Approximate values from a learned model for known or invented materials:

ML-r²SCAN run on melt-quenched amorphous Si0.56La0.35B0.09O0.47N0.873 (remark: a learned potential made the glass) finished: ε_s = 15.2
ML-r²SCAN run on melt-quenched amorphous 37Bi2O3-54.8MgO-8.2GeO2 (mol%) (remark: a learned potential made the glass) finished: ε_s = 18.7
ML-r²SCAN run on amorphous Al56Mg27Sb17 oxide (remark: a learned potential made the glass) finished: ε_s = 10.0
ML-r²SCAN run on melt-quenched amorphous 45.2SiO2-19B2O3-35.7GeO2 (mol%) (remark: a learned potential made the glass) finished: ε_s = 4.23
ML-r²SCAN run on melt-quenched amorphous 59Al2O3-41Lu2O3 (mol%) (remark: a learned potential made the glass) finished: ε_s = 11.1
ML-r²SCAN run on amorphous Si60Li21Ge19 oxide (remark: a learned potential made the glass) finished: ε_s = 5.28
ML-r²SCAN run on melt-quenched amorphous 53.8B2O3-38.5SiO2-7.7TeO2 (mol%) (remark: a learned potential made the glass) finished: ε_s = 3.85
ML-r²SCAN run on melt-quenched amorphous 45La2O3-27.5Ta2O5-11Y2O3-16.5SrO (mol%) (remark: a learned potential made the glass) finished: ε_s = 21.2
ML-r²SCAN run on melt-quenched amorphous 65Bi2O3-35Lu2O3 (mol%) (remark: a learned potential made the glass) finished: ε_s = 20.6
ML-r²SCAN run on amorphous Ge44Ni36B20 oxynitride with 41% N (remark: a learned potential made the glass) finished: ε_s = 9.6
ML-r²SCAN run on melt-quenched amorphous Si0.42Mg0.4La0.18O1.194N0.211 (remark: a learned potential made the glass) finished: ε_s = 11.4
ML-r²SCAN run on amorphous Hf47Ti32La21 oxide (remark: a learned potential made the glass) finished: ε_s = 22.6
ML-r²SCAN run on melt-quenched amorphous Hf0.96Al0.04O0.99N0.66 (remark: a learned potential made the glass) finished: ε_s = 23.6
ML-r²SCAN run on melt-quenched amorphous 73.4TiO2-22.2Nb2O5-4.4Bi2O3 (mol%) (remark: a learned potential made the glass) finished: ε_s = 29.5
ML-r²SCAN run on melt-quenched amorphous 61.1SiO2-23.6B2O3-15.3Y2O3 (mol%) (remark: a learned potential made the glass) finished: ε_s = 6.62
ML-r²SCAN run on amorphous Hf92Si8 oxynitride with 75% N (remark: a learned potential made the glass) finished: ε_s = 24.9
ML-r²SCAN run on melt-quenched amorphous Si66H26B3N5 (2.295 g/cm3) (remark: a learned potential made the glass) finished: ε_s = 14.7
ML-r²SCAN run on melt-quenched amorphous Bi0.65Mg0.35O1.031N0.196 (remark: a learned potential made the glass) finished: ε_s = 20.9
ML-r²SCAN run on melt-quenched amorphous 39.2La2O3-27.5Ta2O5-33.3ZrO2 (mol%) (remark: a learned potential made the glass) finished: ε_s = 22.5
ML-r²SCAN run on amorphous Mo57Y43 oxide (remark: a learned potential made the glass) finished: ε_s = 15.5
ML-r²SCAN run on melt-quenched amorphous 63.9SiO2-27.9B2O3-8.2Li2O (mol%) (remark: a learned potential made the glass) finished: ε_s = 4.21
ML-r²SCAN run on amorphous Al50Fe45Hf5 oxide (remark: a learned potential made the glass) finished: ε_s = 11.9
ML-r²SCAN run on melt-quenched amorphous 79.5HfO2-13.9Al2O3-6.6B2O3 (mol%) (remark: a learned potential made the glass) finished: ε_s = 15.3
ML-r²SCAN run on amorphous Sn77Al13Zn10 oxide (remark: a learned potential made the glass) finished: ε_s = 14.1
ML-r²SCAN run on amorphous Y85Sr15 oxide (remark: a learned potential made the glass) finished: ε_s = 17.1
ML-r²SCAN run on amorphous Sr48B44Mg8 oxynitride with 53% N (remark: a learned potential made the glass) finished: ε_s = 10.9
ML-r²SCAN run on amorphous Si56B26Ge18 oxide (remark: a learned potential made the glass) finished: ε_s = 3.99
ML-r²SCAN run on melt-quenched amorphous 35.1Al2O3-36.5SrO-28.4ZnO (mol%) (remark: a learned potential made the glass) finished: ε_s = 10.2
ML-r²SCAN run on amorphous Ga48Sn33Zn19 oxide (remark: a learned potential made the glass) finished: ε_s = 13.2
ML-r²SCAN run on amorphous Zr44Hf30Al18Ba8 oxide (remark: a learned potential made the glass) finished: ε_s = 18.4
ML-r²SCAN run on amorphous Si49Zr35Fe16 oxide (remark: a learned potential made the glass) finished: ε_s = 9.6
ML-r²SCAN run on melt-quenched amorphous Ge35As36Te29 (remark: a learned potential made the glass) finished: ε_s = 23.2